Approximate values: calculated results with some random noise added.

Question: For the Zn–S complex (Zn_Ga–S_As) in CuAu-I ordered In0.5Ga0.5As (ordered mixed crystal), what is the E_b for S_As^{1+} + Zn_Ga^{1-} -> (S_As–Zn_Ga)^{0} (> 0 is attractive) in approximate HSE? Answer: 0.5 eV.
In approximate r2SCAN+rVV10 with HSE06 band edges, the electron Schottky barrier associated with Im-3m Mo(100)/Pnma Mg2SiO4(010) (remark: this method failed a lab check: a barrier's change between two metals on one substrate) is 1.86 eV.
Next is a SnS2/BiOI heterobilayer (remark: this method failed a lab check: barrier for holes), where approximate r2SCAN+rVV10 with HSE06 band edges puts the valence band discontinuity ΔE_v (positive if higher in BiOI) at about 0.5 eV.
With exchange and correlation described by approximate r²SCAN, the E(0/2-) - E_VBM for the N–N complex (N_O–N_O) in theta-Al2O3 (C2/m) is about 3.1 eV.
The solute-vacancy binding energy (positive = attractive) obtained with approximate r²SCAN for Pt migration by the vacancy mechanism in Ir (Fm-3m, fcc, on Ir's site, paired with a vacancy of Ir) is 0.2 eV.
For a system consisting of the H–Na complex (H_i–Na_Cu) in cuprite (Cu2O), the approximate HSE E_b for neutral pair from neutral constituents (> 0 is attractive) is 0.10 eV.
We report the approximate PBE0 E(0/1-) - E_VBM for the Y–Mg complex (Y_Hf–Mg_Hf) in ordered Hf0.5Zr0.5O2 (Pc, ordered mixed crystal) (remark: Mg_Hf–Y_Hf can rearrange into a lower defect) as about 1.57 eV.
Method: approximate r2SCAN+rVV10; property: ideal work of separation (unrelaxed); structure: monolayer SnS2 on Al(110) (remark: the sheet didn't stay whole); value: about 7.18 J m⁻².
Using approximate PBE0, we find that the E_b for Si_Al^{1+} + Zr_Al^{1+} -> (Si_Al–Zr_Al)^{2+} (> 0 is attractive) for the Zr–Si complex (Zr_Al–Si_Al) in α-Al2O3 is -0.3 eV.
